Surrogate-model predictions

{"formula": "I4/mmm Th2N2Te(101) on Fddd Ag2SeO4(111)", "xc": "ML-r²SCAN+rVV10", "work of separation [J/m²]": 1.8}
{"formula": "Fm-3m AcH2(110) on F-43m NbRuSb(110)", "xc": "ML-r²SCAN+rVV10", "remark": "this method failed a lab check: work of separation", "work of separation [J/m²]": 2.59}
{"formula": "Pm3̄m KZnF₃(100)/Pbam PbZrO₃(001) interface", "xc": "ML-r²SCAN+rVV10", "work of separation [J/m²]": 1.67}
{"formula": "Pmmn TaNi₃(001)/F4̄3m AlP(110) interface", "xc": "ML-r²SCAN+rVV10", "remark": "this method failed a lab check: work of separation", "work of separation [J/m²]": 2.65}